Rough figures, taken from calculations and perturbed at random

[approximate HSE06] monoclinic HfO2, Hf vacancy (remark: the host may rearrange around v_Hf(-1); v_Hf(-4) may not be converged): thermodynamic -1/-4 level above the valence band = 2.3 eV